Surrogate-model predictions

{"formula": "MgPdF₆(0001) covered by Y₂C(0001)", "xc": "estimated r²SCAN+rVV10", "remark": "this method failed a lab check: work of separation", "ideal work of separation [J m⁻²]": 7.71}
{"formula": "Ti₃AlC(100) covered by Cu₃Al(021)", "xc": "estimated r²SCAN+rVV10", "ideal work of separation [J m⁻²]": 3.03}
{"formula": "Pnma YF3(101) on Pnma YCuS2(001)", "xc": "estimated r²SCAN+rVV10", "ideal work of separation [J m⁻²]": 0.41}
{"formula": "Cu₃NbS₄(110) covered by ZrW₂(110)", "xc": "estimated r²SCAN+rVV10", "remark": "this method failed a lab check: work of separation", "ideal work of separation [J m⁻²]": 3.22}
{"formula": "NiAl(110) on La-ended La2SiO5(010) (X1 oxyorthosilicate structure)", "xc": "estimated r²SCAN+rVV10", "remark": "this method failed a lab check: a work of adhesion's change between two substrates", "ideal work of separation [J m⁻²]": 1.51}
{"formula": "P6/mmm HfB2(10-11) on Cmcm SrSn(111)", "xc": "estimated r²SCAN+rVV10", "ideal work of separation [J m⁻²]": 1.73}
{"formula": "Cu₂S(100) covered by VIr₃(110)", "xc": "estimated r²SCAN+rVV10", "remark": "this method failed a lab check: work of separation", "ideal work of separation [J m⁻²]": 2.43}
{"formula": "SnNb₂O₆(100) covered by RbAgO(101)", "xc": "estimated r²SCAN+rVV10", "ideal work of separation [J m⁻²]": 0.8}
{"formula": "PbI₂(0001) covered by Ag(110)", "xc": "estimated r²SCAN+rVV10", "remark": "this method failed a lab check: work of separation", "ideal work of separation [J m⁻²]": 0.42}
{"formula": "Cmc21 SrBi2Ta2O9(100) on Fm-3m CeO2(110)", "xc": "estimated r²SCAN+rVV10", "ideal work of separation [J m⁻²]": 1.38}
{"formula": "Au(001) in contact with La-terminated La₂SiO₅(010)", "xc": "estimated r²SCAN+rVV10", "remark": "this method failed a lab check: a work of adhesion's change between two substrates", "ideal work of separation [J m⁻²]": 0.82}
{"formula": "SiS₂(010) covered by Cu₂WS₄(001)", "xc": "estimated r²SCAN+rVV10", "ideal work of separation [J m⁻²]": 0.25}